Estimates for ideal, clean interfaces

Formula & Theory & Remark & W$_{sep}$ [J/m^2] \\
\hline
cubic ZrMo$_2$(111)/trigonal CaCd$_2$Sb$_2$(0001) interface & estimated r2SCAN+rVV10 & this method failed a lab check: work of separation & 2.61 \\
hexagonal Co(10$\bar{1}$0)/orthorhombic Bi$_2$O$_2$S(110) interface & estimated r2SCAN+rVV10 & this method failed a lab check: work of separation & 1.6 \\